crystal & theory & remark & electron barrier from the first layer into the second [eV] \\
\hline
interface of Si0.75Ge0.125Sn0.125 with Si0.4375Ge0.5625, pseudomorphic on Si0.25Ge0.75(110) & ML-HSE06 + spin-orbit coupling & this method failed a lab check & 0.18 \\
interface of Zn0.3125Cd0.6875Se with AlSb, pseudomorphic on InP0.75Sb0.25(001) & ML-HSE06 + spin-orbit coupling & this method failed a lab check & 1.09 \\
In0.1875Al0.8125As0.0625P0.9375/In0.375Al0.625As on InP(001) & ML-HSE06 + spin-orbit coupling & this method failed a lab check & 0.29 \\
interface of ZnS0.625Se0.125Te0.25 with AlAs, pseudomorphic on GaAs(001) & ML-HSE06 + spin-orbit coupling & this method failed a lab check & 0.07 \\
interface of Si0.0625Ge0.9375 with InP, pseudomorphic on Si(110) & ML-HSE06 + spin-orbit coupling & this method failed a lab check & -0.17 \\
interface of Al0.9375Ga0.0625As0.6875P0.3125 with Al0.125Ga0.875As0.5625Sb0.4375, pseudomorphic on GaP(001) & ML-HSE06 + spin-orbit coupling & this method failed a lab check & 0.27 \\
interface of In0.3125Ga0.6875As0.25Sb0.75 with In0.75Ga0.25As, pseudomorphic on InAs(110) & ML-HSE06 + spin-orbit coupling & this method failed a lab check & -0.64 \\
ZnSe0.4375Te0.5625/In0.5Ga0.5As on In0.625Al0.375As(001) & ML-HSE06 + spin-orbit coupling & this method failed a lab check & -0.96 \\